SrRhSb (space group P-62m, hexagonal) by ML-r²SCAN => bulk modulus 78 GPa
CaCd(CO3)2 (space group P-1, triclinic) by ML-HSE => predicted band gap 5.6 eV
AgInTeS (space group I212121, orthorhombic), neutral S vacancy (V_S), sulfur-rich environment by ML-r²SCAN+rVV10 => defect formation energy 2.1 eV
Sc2Ir3Si (space group R-3m, rhombohedral) by ML-LDA => energy of formation -1.0 eV/atom
glassy Al0.51Pb0.49O1.128N0.085 by ML-r²SCAN+rVV10 (remark: a learned potential made the glass) => Young's modulus 53 GPa
(0001) Zr4C3P surface (space group P63/mmc, hexagonal) by ML-r²SCAN => surface energy 2.1 J/m2
film of Ti (10-11) on BP (111)A, fit 3 by ML-r²SCAN+rVV10 with HSE06 band edges (remark: this method failed a lab check) => electron barrier 0.7 eV
Ti (0001) in contact with YAlO3 (010) (orthorhombic perovskite structure) by ML-r²SCAN+rVV10 with HSE06 band edges => electron barrier 3.1 eV